Machine-learning estimates, not calculations

{"formula": "I4/mmm Bi2O2Te(101) on Amm2 La4O4Se3(100)", "xc": "ML-predicted r2SCAN+rVV10", "interface separation energy [J/m^2]": 0.73}
{"formula": "film of Pt(111) on Li3PO4(110)", "xc": "ML-predicted r2SCAN+rVV10", "remark": "this method failed a lab check: a work of adhesion's change between two substrates", "work of interfacial separation per unit area [J/m^2]": 0.69}